Formula	Space group	System	Method	Remark	Result
Br₆Na₂TlY	R3	-	ML-HSE06	-	estimated band gap 4.8 eV
melt-quenched amorphous Sb₃₉As₁₄Ge₅S₄₂	-	-	ML-r²SCAN	a learned potential made the glass	static dielectric constant 21
Ca₅Rh₃W₄	R3̄m	-	ML-PBEsol	-	formation energy 0.0 eV/atom
Os(0001)/TiB(210) interface	-	-	ML-r2SCAN+rVV10	this method failed a lab check	work of separation 5.1 J/m²
hexagonal BN(0001) on a trigonal SrZn₂P₂(101̄1) substrate	-	-	ML-r2SCAN+rVV10 with HSE06 band edges	-	valence offset (film less substrate) -3.1 eV
O₅Sc₂Si	P1	temperature: 300	ML-r²SCAN	-	mean lattice thermal conductivity with one isotope of each element at 300 K by the Boltzmann equation in r2SCAN 5 W/(m K)
As₂Te	P2₁/m	-	ML-r²SCAN	without LO-TO splitting	highest zone-center phonon 247 cm-1
interface of SiGe (Ge content 3.125%) with SiGe (Ge content 59.375%), strained to Ge (110)	-	-	ML-HSE06 + spin-orbit coupling	this method failed a lab check	electron barrier from the first layer into the second 0.4 eV
amorphous SiO2/HfO2 with an oxide layer of 75% Rb and 25% Sc	-	-	ML-r²SCAN	a learned potential made the glass; this method failed a lab check; the HfO2 is largely crystalline	threshold shift -1.67 V
F₁₂Y₂Zn₃	P4/mbm	T = 300 K	ML-r²SCAN	-	isotopically pure lattice thermal conductivity 2.3 W/(m K)
Al₂BrCdTe₃	Cm	-	ML-HSE06	-	estimated band gap 2.3 eV
(221̄)-oriented Cs₆F₁₈Ti₂Zr surface	P2/c	-	ML-r²SCAN	-	surface energy 0.2 J/m2
Ac₂OSe₂	P4/nmm	Ac vacancy (V_Ac) diffusion, ion charge: 3, path: the easiest	ML-HSE06 on a learned potential's paths	-	migration barrier 1.5 eV
F₆SeSr	Fm3̄m	-	ML-r²SCAN	-	estimated band gap 5.0 eV
(010)-oriented AlSbTeZn surface	Pca2₁	-	ML-r²SCAN	-	adsorption energy of H by r2SCAN 1.2 eV
Pt₃Sn(111)/NaTaO₃(010) interface	-	-	ML-r2SCAN+rVV10 with HSE06 band edges	-	electron barrier 0.9 eV
Cu₄Ge₉Hf₂Ta₆	P2	-	ML-r²SCAN	-	plasma frequency 2.5 eV
AlP0.625Sb0.375/Si0.40625Ge0.59375 on Si(110)	-	-	ML-HSE06 + spin-orbit coupling	this method failed a lab check	hole barrier from the first layer into the second -0.3 eV
amorphous Sn53Sb42W5 oxide	-	-	ML-r2SCAN+rVV10	a learned potential made the glass	formation energy -1.7 eV/atom
amorphous Ti69Ta24Si7 oxide	-	-	ML-r2SCAN+rVV10	a learned potential made the glass	Young's modulus 106 GPa
R-3m RbHoO2(0001) on P4mm BaTiO3(110), fit 3	-	-	ML-r2SCAN+rVV10	this method failed a lab check	work of separation 0.4 J/m²
ClH₃Pu₂	P3̄m1	-	ML-r²SCAN	-	bulk modulus 57 GPa
crystalline SnC on top of HfO₂	-	-	ML-r²SCAN	a learned potential made the glass; this method failed a lab check	effective work function 4.2 eV
hexagonal Ti(0001) on monoclinic BaBiO₃(101̄)	-	-	ML-r2SCAN+rVV10	this method failed a lab check	work of separation 5.6 J/m²